Task: estimate the ML-r²SCAN on a learned potential's paths result for Ni migration by the vacancy mechanism in La2NiAu2 [C2/m] (path: the easiest).
Answer: migration barrier 1.04 eV

Q: What does ML-r²SCAN on a learned potential's paths give for Ni vacancy hopping in Ni₇ZnN₂ [I4/mmm, tetragonal] (path: the easiest)?
A: The migration barrier is 1.02 eV.

Q: What does ML-r²SCAN on a learned potential's paths give for Ba vacancy hopping in Ba₄Au₂In [Cmmm, orthorhombic] (path: the easiest)?
A: The migration barrier is 0.45 eV.

Task: estimate the ML-r²SCAN on a learned potential's paths result for Sb vacancy hopping in Ni₈Pt₂Sb [C2/m, monoclinic] (path: the easiest).
Answer: migration barrier 1.40 eV

Task: estimate the ML-r²SCAN on a learned potential's paths result for Al migration by the interstitial mechanism in Rh6InAl4Sn [Pmmm] (path: the easiest).
Answer: migration barrier 0.85 eV

Q: What does ML-r²SCAN on a learned potential's paths give for O hopping between interstitial positions in K₁₄U₇AlGa₇O₄₀ [I4/mmm, tetragonal] (path: the easiest)?
A: The migration barrier is 1.55 eV.

Task: estimate the ML-r²SCAN on a learned potential's paths result for Be hopping between interstitial positions in YTi₂Be₄ [I4/mmm, tetragonal] (path: the easiest).
Answer: migration barrier 0.45 eV

Q: What does ML-r²SCAN+rVV10 on a learned potential's paths give for Ba migration by the vacancy mechanism in BaSr4Te5 [C2/m] (charge: 2, path: the easiest)?
A: The migration barrier is 2.01 eV.

Task: estimate the ML-r²SCAN on a learned potential's paths result for B vacancy hopping in Al₂₆BP₂₇ [F-43m, cubic] (ion charge: 3, path: the easiest).
Answer: migration barrier 3.05 eV

Q: What does ML-r²SCAN on a learned potential's paths give for Rh hopping between interstitial positions in Mg₃Rh₄Al [P4/mmm, tetragonal] (path: the easiest)?
A: The migration barrier is 0.14 eV.

Task: estimate the ML-HSE06 on a learned potential's paths result for O hopping between interstitial positions in KScSiO₄ [Pnma, orthorhombic] (ion charge: -2, path: the easiest).
Answer: migration barrier 0.66 eV

Q: What does ML-HSE06 on a learned potential's paths give for Ca vacancy hopping in Ca₂V₂O₇ [P-1, triclinic] (ion charge: 2, path: the easiest)?
A: The migration barrier is 1.25 eV.

Q: What does ML-r²SCAN on a learned potential's paths give for N vacancy hopping in Ta₆C₂N [Pbcn, orthorhombic] (path: the easiest)?
A: The migration barrier is 3.57 eV.

Task: estimate the ML-r²SCAN on a learned potential's paths result for Ca hopping between interstitial positions in Ca₃Al₂O₆ [I4/mmm, tetragonal] (ion charge: 2, path: the easiest).
Answer: migration barrier 0.70 eV

Q: What does ML-r²SCAN on a learned potential's paths give for Ge vacancy hopping in MoGe₂ [P6₂22, hexagonal] (path: the easiest)?
A: The migration barrier is 0.38 eV.

Q: What does ML-HSE06 on a learned potential's paths give for Sr hopping between interstitial positions in SrMoO₄ [I4₁/a, tetragonal] (ion charge: 2, path: the easiest)?
A: The migration barrier is 0.37 eV.

Q: What does ML-r²SCAN on a learned potential's paths give for As hopping between interstitial positions in fcc As (path: the easiest)?
A: The migration barrier is 0.09 eV.

Q: What does ML-r²SCAN on a learned potential's paths give for Ru hopping between interstitial positions in ScRu [Pm-3m, cubic] (path: the easiest)?
A: The migration barrier is 0.49 eV.

Task: estimate the ML-r²SCAN on a learned potential's paths result for La hopping between interstitial positions in La₅ScPd₄ [P4/mmm, tetragonal] (path: the easiest).
Answer: migration barrier 0.30 eV

Task: estimate the ML-HSE06 on a learned potential's paths result for O vacancy hopping in Be₆PdO₈ [Fm-3m, cubic] (ion charge: -2, path: the easiest).
Answer: migration barrier 2.15 eV

Task: estimate the ML-HSE06 on a learned potential's paths result for Ni migration by the vacancy mechanism in NiF2 [R-3m] (charge: 2, path: the easiest).
Answer: migration barrier 1.21 eV

Q: What does ML-r²SCAN on a learned potential's paths give for O vacancy hopping in BaNb₂O₆ [Pbam, orthorhombic] (ion charge: -2, path: the easiest)?
A: The migration barrier is 0.58 eV.

Q: What does ML-HSE06 on a learned potential's paths give for Ge hopping between interstitial positions in GeRu₂O₆ [P4₂/mnm, tetragonal] (ion charge: 2, path: the easiest)?
A: The migration barrier is 1.19 eV.

Q: What does ML-r²SCAN+U on a learned potential's paths give for O vacancy hopping in Tl₂NiGeO₆ [P2₁/c, monoclinic] (ion charge: -2, path: the easiest)?
A: The migration barrier is 0.76 eV.